{"formula": "Ta-Hg compound Ta2Hg", "sg": "No. 129", "xc": "ML-r2SCAN+rVV10", "ωp [eV]": 4.65}
{"formula": "tetragonal Ba2SnO4(001) covered by orthorhombic LiC(011)", "xc": "ML-r2SCAN+rVV10 with HSE06 band edges", "valence band offset Ev(film) − Ev(substrate) [eV]": -0.47}